Values estimated by a neural network (not calculations).

1. Zn4Ga4SiPd3Rh15 (P-4m2): ML-r2SCAN cohesive energy per atom with spin-orbit coupling (SOC) 4.6 eV per atom
2. AgMg2S3Te (R-3m, No. 166): ML-r2SCAN+rVV10 cohesive energy per atom with spin-orbit coupling (SOC) 3.5 eV per atom
3. As3STh5 (P6_3/mcm, No. 193): ML-r2SCAN cohesive energy per atom with spin-orbit coupling (SOC) 5.9 eV per atom
4. Hf2ScSn (Cmcm, No. 63): ML-r2SCAN cohesive energy per atom with spin-orbit coupling (SOC) 5.2 eV per atom